| formula | symmetry | functional | remark | result |
|---|---|---|---|---|
| tetragonal ordered LaPd2As1.5P0.5 | P-4m2 | ML-HSE06 | - | estimated band gap 0.00 eV |
| amorphous Ti39Fe37Si24 oxide | - | ML-r2SCAN+rVV10 | a learned potential made the glass | formation energy -2.83 eV/atom |
| orthorhombic Ga5Mg6W (110) | Cmmm | ML-RPBE | - | adsorption energy of H by RPBE -0.39 eV |
| CsHoTeS2O10 | P-1 | ML-r2SCAN | without LO-TO splitting | highest zone-center phonon frequency 1255 cm⁻¹ |